Approximate values from a learned model

Compound, Method, Remark, Separation work [J m-2]
Sr(111) in contact with Zr-terminated CaZrO3(010), ML-r2SCAN+rVV10, this method failed a lab check, 1.25